A machine-learned model estimated all of the following values to approximate the stated functional; they are not calculations or measurements. Some random noise has been added.

Evaluating the interface segregation energy (lowest-energy interface site minus semiconductor bulk site) for substitutional Mg on the Si site at the buried interface of PdGa5-covered Si(110) (remark: an idealized interface) with surrogate r2SCAN gives about -2.50 eV.
[surrogate HSE06] The defect binding energy (pair and separate parts all uncharged, positive means bound) for Si (Fd-3m) with substitutional La sitting right next to a single Co atom replacing Si is 1.9 eV.
In the surrogate HSE06 description of substitutional Ag on the Ge site with Zr substituting for Ge as its nearest neighbour in germanium, the pair stabilization energy (energy saved by combining two neutral defects into a neutral complex) is 1.22 eV.
Density functional theory with surrogate r2SCAN+rVV10 puts the relaxed work of separation for Ni(001) in contact with fluorite-type SrF2(111) across an interface containing S at a dose of 1.3e15 cm^-2 (remark: this method failed a lab check: a work of adhesion's change between two substrates) at 0.3 J/m².
At the surrogate HSE06 level, the pair stabilization energy (energy saved by combining two neutral defects into a neutral complex) for a defect pair in SiGe (F-43m) with one H atom in an interstitial position next to the Ta interstitial is about 1.80 eV.
The surrogate HSE06 data give the defect-pair binding energy (all species neutral, positive for attraction) for an adsorbed B atom as a nearest neighbour of an added Mn atom on top of the layer in monolayer MoTe2 as 0.46 eV.
Evaluating the relaxed work of separation (impurity left on the energetically preferred surface) for the Sb(0001)/anti-CdI2-type Ta2C(01-11) stack with N at 0.62 monolayer coverage between the layers (remark: this method has passed no lab check, and failed one on pairs that react) with surrogate r2SCAN+rVV10 gives 0.6 J/m2.
With the surrogate HSE06 functional, the defect-pair binding energy for the Re_Ga substitutional defect in the first coordination shell of interstitial N in GaN (remark: all defects neutral) works out to 2.8 eV.
Surrogate HSE06 puts the binding energy for an interstitial Ag atom directly beside one Ca atom in place of a host Si atom in α-quartz SiO2 (remark: all defects neutral) at 6.8 eV.
Note that the surrogate r2SCAN+rVV10 relaxed work of adhesion for the interface between Ag(001) and anti-rutile-type Ti2N(101) containing 4.7e14 B atoms per square centimetre (remark: this method has passed no lab check, and failed one on pairs that react) is 2.6 J/m².
Here the pair binding strength (energy by which the neutral pair lies below its separate neutral constituents) for a pair of adjacent defects in zinc-blende ZnTe comprising Sc at a site normally held by Zn and Ta at an interstitial site is given by surrogate HSE06 as 1.1 eV.
